Surrogate-model predictions

an ML model of the study of adsorption in HSE06+D4 (starting from r2SCAN's structures) predicts that monoclinic WNi2ReCo (510) (C2/m) has an E_ads of CO (HSE06+D4) of -2.47 eV.
ML-HSE06 gives K replacing Ba (KBa) in monoclinic GaBa2GeN (P21/m) (remark: further charges may be stable) a transition level ε(+1/0) measured from the VBM of 0.01 eV.
ML-r2SCAN+rVV10 gives trigonal Be2Y3B4 (P-3m1) a formation energy of -0.40 eV/atom.
ML-HSE06 predicts that tetragonal Bi2BaRb2O7 (I4/mmm) has an estimated electronic band gap of 1.28 eV.
ML-r2SCAN predicts that Zn12HfGe5O24 (P1) has a formation energy of -1.86 eV/atom.
ML-r2SCAN+rVV10 gives 1L PbI2 supported on 1T-TaSe2 a work of adhesion W_adh for rigid separation of 0.21 J/m².
ML-r2SCAN with HSE06 band edges predicts that Al replacing N (AlN) in triclinic C5H7N3OS (P-1) (in the growth that favours it most) (remark: further charges may be stable) has an E_form (E_F at midgap) of 4.52 eV.
ML-HSEsol gives RbLiGd2S4 (R-3) a high-frequency dielectric constant of 4.71.
ML-r2SCAN+rVV10 predicts that Ba2Sb2S5 (Ima2) has an average electron effective mass of 0.39 m₀.
ML-HSE06 on a learned potential's paths predicts that Li migration by the vacancy mechanism in LiMg2AlSe4 (I-42m) (charge: 1, path: the easiest) has a migration barrier of 0.81 eV.
ML-r2SCAN predicts that rhombohedral NaAl4O8H3 (R3m) has a static dielectric constant κ of 9.5.
ML-r2SCAN+rVV10 gives Si2N2O (010) (Cmc21) grown on Y4C5 (110) (Pbam) (remark: this method failed a lab check) a work of separation (WoS) of 2.25 J/m².